| crystal | symmetry | case | method | remark | result |
|---|---|---|---|---|---|
| Mn | P63/mmc | Sr at infinite dilution | ML-r²SCAN | - | solution energy relative to the elemental solute 2.95 eV |
| PdZnAuAl | P4mm | - | ML-r²SCAN | - | incompressibility 151 GPa |
| MgSnAsP | I212121 | carbon substituting for phosphorus (C_P) | ML-r²SCAN+rVV10 with HSE06 band edges | further charges may be stable | acceptor level (−/0) above Ev 0.14 eV |
| Sc2Ti6MoW3N7 | P4/mmm | - | ML-r²SCAN | - | formation energy per atom -1.44 eV atom⁻¹ |
| KCuS | Pnma | interstitial H | ML-r²SCAN+rVV10 with HSE06 band edges | further charges may be stable | acceptor level (−/0) above Ev 1.74 eV |
| LaO(NO3) | Pcca | - | ML-r²SCAN | - | incompressibility 67 GPa |
| C | P63/mmc | Si at infinite dilution | ML-r²SCAN+rVV10 | - | solution energy relative to the elemental solute 4.62 eV |
| a-Sn0.76B0.24O0.882N0.665 | - | - | ML-r²SCAN | a learned potential made the glass | dielectric constant κ (static) 20.9 |